Task: estimate the ML-r2SCAN meta-GGA result for DyAu2Si2 in No. 139.
Answer: v$_l$ 4.18 km/s

Task: estimate the ML-r²SCAN+rVV10 result for AgCrPbTe$_3$ in P2$_1$/m, no. 11.
Answer: v$_l$ 2.86 km/s